Surrogate-model predictions

| Crystal | Space group | System | Method | Remark | Result |
|---|---|---|---|---|---|
| wurtzite GaN | - | empty Ga lattice site in the first coordination shell of the N_i defect | estimated HSE06 | - | complex binding energy, v_Ga(+1) + N_i(+1) → v_Ga–N_i(+2) 3.9 eV |
| crystalline InGaZnO4, with Ga and Zn ordered in rows | - | Ca on Ga's site next to Hf on In's site | estimated HSE06 | - | neutral-state association energy 2.91 eV |
| hexagonal La2O3 | P-3m1 | Cu interstitial directly beside an extra O atom between lattice sites | ML-predicted HSE06 | - | complex binding energy for total charge +3 0.14 eV |
| bulk 2H-MoS2 | - | B occupying one Mo site paired with the Ti-on-Mo substitution at nearest-neighbour distance | ML-estimated HSE06 | shallow levels aren't counted | thermodynamic charge transition level (-1/-2) from the valence band 0.61 eV |
| α-Al2O3 | - | Zr on Al's site next to interstitial Cr | estimated HSE06 | shallow levels aren't counted | E(0/-1) − E_VBM 7.01 eV |
| BN | F-43m | one Ni atom in an interstitial position and an extra Li atom between lattice sites on neighbouring sites | estimated HSE06 | - | binding energy evaluated at the conduction band's bottom 2.63 eV |
| hafnon (HfSiO4) | - | nearest-neighbor pair of an extra, interstitial nickel atom and a Nb_Hf substitution | estimated HSE06 | - | fixed-charge binding energy (q = +1) 0.61 eV |
| wurtzite AlN | P63mc | single N atom replacing Al next to La at a site normally held by Al | surrogate HSE06 | - | pair binding energy (La_Al(0) + N_Al(-2) → La_Al–N_Al(-2)) 1.21 eV |
| bixbyite Y2O3 | - | interstitial Li next to an O interstitial | estimated HSE06 | - | neutral-state association energy 3.34 eV |
| diamond (carbon) | - | substitutional beryllium impurity adjacent to a vanadium interstitial defect | surrogate hybrid DFT (HSE06) | - | binding energy E_b ((Be_{C}-vanadium_{i})^{-} from Be_{C}^{2-} + vanadium_{i}^{+}, > 0 is attractive) 3.72 eV |
| Hf0.5Zr0.5O2 in hafnia's polar orthorhombic form, with Hf and Zr in alternate (001) planes | - | nearest-neighbor pair of a Co_i interstitial and a Ge_Zr substitution | ML-HSE06 | - | binding energy (positive if they attract) (Fermi level at mid-gap) 0.56 eV |
| GeO2 | P42/mnm | Be(Ge) diffusing via V(Ge) carrying total charge -6, rutile | estimated r2SCAN | - | activation energy for migration 2.01 eV |
| monoclinic HfO2 | P21/c | Al on Hf's site next to interstitial N | ML-predicted HSE06 | - | binding energy for Al_Hf(-1) + N_i(-3) → Al_Hf–N_i(-4) -0.15 eV |
| rhombohedral LaAlO3 | - | S in interstitial configuration carrying total charge -2 | ML-estimated r2SCAN | - | migration energy 1.3 eV |
| low quartz (SiO2) | - | first-neighbour pair formed by Sc at a site normally held by Si and C occupying one Si site | ML-HSE06 | - | fixed-charge binding energy for C_Si(0) + Sc_Si(-1) → C_Si–Sc_Si(-1) 0.73 eV |
| zinc-blende GaAs | - | complex of the B-on-Ga substitution and N at an interstitial site at nearest-neighbour separation | ML-predicted HSE06 | - | binding energy for E_F pinned at the valence band's top 0.62 eV |
| YOF | R-3m | Y-site Li with an adjacent Y vacancy in charge state -5, rhombohedral | estimated r2SCAN | - | hopping barrier for long-range diffusion 2.49 eV |
| bixbyite In2O3 | - | nearest-neighbour configuration of Cd substituting for In and one Sr atom in place of a host In atom | estimated HSE06 | shallow levels aren't counted | energy of the 0/-1 transition above the valence band top 1.03 eV |
| tetragonal SrTiO3 | - | Si at a site normally held by Ti paired with K at a site normally held by Ti at nearest-neighbour distance | ML-predicted HSE06 | - | binding energy (positive if they attract) (K_Ti(-3) + Si_Ti(0) → K_Ti–Si_Ti(-3)) 0.28 eV |
| Ir | - | mobile interstitial F, fcc | estimated r2SCAN | - | diffusion barrier 1.16 eV |
| zinc-blende ZnTe | - | V_Zn-C_i pair | ML-estimated HSE06 | shallow levels aren't counted | transition level above valence band (0/-2) 1.17 eV |
| orthorhombic Si2N2O | - | B substituting for Si paired with a Cr_i interstitial | ML-predicted HSE06 | - | energy gain upon B_Si(-1) + Cr_i(+2) → B_Si–Cr_i(+1) 2.88 eV |
| 4H-SiC | - | interstitial C next to interstitial Na | ML-estimated HSE06 | - | fixed-charge binding energy (q = 0) 1.39 eV |
| β-Ga2O3 | C2/m | Al_Ga substitutional defect as a nearest neighbour of one As atom in place of a host O atom | ML-predicted HSE06 | - | binding energy of the complex formed via Al_Ga(0) + As_O(+5) → Al_Ga–As_O(+5) 0.14 eV |
| BAs | F-43m | Hf atom at an interstitial site in the 0 charge state, zinc-blende | ML-estimated r2SCAN | - | migration barrier 2.63 eV |
| SnO | - | Pt interstitial in charge state +2, tetragonal | ML-predicted r2SCAN | - | migration barrier 1.15 eV |
| silicon | - | complex of F on the Si sublattice and an interstitial Ni atom at nearest-neighbour separation | surrogate HSE06 | - | reaction energy gain for F_Si(+2) + Ni_i(0) → F_Si–Ni_i(+2) 0.55 eV |
| monoclinic ZrO2 | - | complex of W at a site normally held by Zr and substitutional Li on the Zr site at nearest-neighbour separation | estimated HSE06 | - | Fermi-level-dependent binding energy at the host's own trapped hole's level -0.19 eV |
| zinc-blende InP | F-43m | nearest-neighbor pair of Cl on the P site and substitutional Cl on the P sublattice | ML-estimated HSE06 | - | fixed-charge binding energy for Cl_P(0) + Cl_P(0) → Cl_P–Cl_P(0) 0.51 eV |
| Ge | - | Ti_Ge-V_Ge pair, q = 0, diamond-cubic | ML-predicted r2SCAN | - | migration enthalpy 1.36 eV |
| rutile TiO2 | - | Mo on Ti's site next to interstitial H | ML-HSE06 | shallow levels aren't counted | transition level above valence band (+2/+1) 2.79 eV |
| ZnSe | - | Al(i), q = 0, zinc-blende | surrogate r2SCAN | - | kinetic barrier to long-range diffusion 0.99 eV |